Neural-network predictions for known or invented materials (not calculations).

(10-10)-oriented hexagonal Cr14NiGa13C7 surface in P63, hexagonal by an ML model of the study of adsorption in HSE06+D4 (starting from r²SCAN's structures) => HSE06+D4 adsorption energy of oxygen -0.87 eV
(0001)-oriented rhombohedral Co6Ni3SO10 surface in R-3m, rhombohedral by ML-r2SCAN meta-GGA => adsorption energy of H2O calculated with the r²SCAN functional -1.04 eV
(112)-oriented orthorhombic Zr9Sc3Ag2Ir10 surface in Immm, orthorhombic by ML-RPBE => DFT-RPBE adsorption energy E_ads of N -1.46 eV
(001)-oriented monoclinic VAgGa surface in P21/m, monoclinic by an ML model of the study of adsorption in HSE06 (starting from r²SCAN's structures) => sulfur adsorption energy calculated with the HSE06 hybrid functional -0.49 eV
(001)-oriented tetragonal Hf2PtPb surface in P4/mmm, tetragonal by an ML model of the study of adsorption in HSE06 (starting from r²SCAN+rVV10's structures) => sulfur adsorption energy calculated with the HSE06 hybrid functional -3.08 eV
orthorhombic strontium metavanadate (SrV2O6) in C222, orthorhombic, (001) surface plane by an ML model of the study of adsorption in HSE06+D4 (starting from r²SCAN's structures) => HSE06-D4 adsorption energy of OH 2.21 eV
(102)-oriented tetragonal CuZn2GaSe4 surface in I-42m, tetragonal by an ML model of the study of adsorption in HSE06+D4 (starting from r²SCAN's structures) => HSE06-D4 adsorption energy of OH 0.83 eV
(11-1)-oriented monoclinic La4Co2O9 surface in P21/c, monoclinic by an ML model of the study of adsorption in HSE06 (starting from r²SCAN's structures) => fluorine adsorption energy calculated with the HSE06 hybrid functional -0.08 eV